Approximate values from a learned model for possibly hypothetical materials:

## Zr3Ni4As4 (I-42m, #121)
ML-HSE06 results
predicted energy band gap: 0.98 eV

## Cs3ScTe3 (P3, #143)
ML-r2SCAN results
predicted energy band gap: 2.24 eV